Estimates, from a fitted model

compound | ML-estimated lattice constant c [nm]
K<sub>0.98</sub>Li<sub>0.02</sub>YbSe<sub>2</sub> (R-3m) | 2.322
MnGeF<sub>6</sub> (R-3) | 1.421
Ba<sub>0.8</sub>Sr<sub>2.2</sub>V<sub>2</sub>O<sub>8</sub> (R-3m) | 1.993
Cs<sub>2</sub>Li<sub>4</sub>Zn<sub>2</sub>O<sub>5</sub> (P4<sub>2</sub>/mnm) | 0.782
Co2Sb (P4/nmm) | 0.4818
Ba<sub>7</sub>Si<sub>2</sub>H<sub>6</sub>O<sub>14</sub> (P6<sub>3</sub>) | 0.792
Cs<sub>3</sub>F<sub>9</sub>Tc<sub>2</sub> (P6<sub>3</sub>/m) | 0.736
ClCu<sub>5</sub>In<sub>2</sub>LiO<sub>10</sub> (P-3) | 0.935
Na<sub>3</sub>ErAl<sub>7</sub> (R-3c) | 1.450
Sr<sub>0.1</sub>Ce<sub>0.9</sub> (P6<sub>3</sub>/mmc) | 0.737
Mo<sub>2</sub>(SeO<sub>3</sub>)<sub>3</sub> (P6<sub>3</sub>/m) | 0.696
ZnWO<sub>2</sub> (R-3m) | 1.374
LiMg<sub>2</sub>H<sub>7</sub>Fe (P6<sub>3</sub>/mmc) | 0.893
Ge<sub>2</sub>HoGa<sub>2</sub> (P-3m1) | 0.674
Zr0.25Sn0.75ClO0.43 (R-3m) | 1.672
CsNa₂YbSb₂O₈ (P3̄m1, #164) | 0.943
Er<sub>2</sub>SnAl<sub>4</sub>Ge<sub>2</sub> (I4/mmm) | 1.390
NaTbO<sub>2</sub> (R-3m) | 1.629
La3Mg2N6 (I4/mmm) | 1.679
Ni3Rh5 (P4/mmm) | 0.645
Zr2Se8I (I422) | 1.171
SrCr<sub>2</sub>Co<sub>2</sub> (I4/mmm) | 1.012
YbIr<sub>2</sub>Au (I4/mmm) | 0.705
Mg(FeH<sub>4</sub>)<sub>2</sub> (P4<sub>2</sub>nm) | 0.615
SrGd<sub>2</sub>PdO<sub>5</sub> (P4/mbm) | 0.579
NdAgO (P-62m) | 0.627
ScH<sub>3</sub>AlN<sub>3</sub> (P6<sub>3</sub>/m) | 0.671
HfCuIn (P63mc) | 0.583
ScFe5.25W0.75Ge4 (R-3m) | 1.010
BaWRuO<sub>6</sub> (P312) | 0.647
ZrTi<sub>2</sub>Ga<sub>4</sub> (I4/mmm) | 0.576
YRbO<sub>2</sub> (R-3m) | 2.054